Surrogate-model predictions

Q: What does surrogate r2SCAN+rVV10 give for Co(0001) on RuO2(110) (remark: this method has passed no lab check, and failed one on pairs that react)?
A: The ideal work of separation is 2.8 J/m².

Q: What does surrogate r2SCAN+rVV10 give for FePd(101) with a DyH2(111) overlayer?
A: The ideal work of separation is 2.32 J/m².

Q: What does surrogate r2SCAN+rVV10 give for Cu3TaSe4(100) with an YGe3(010) overlayer (remark: this method failed a lab check: work of separation)?
A: The ideal work of separation is 1.71 J/m².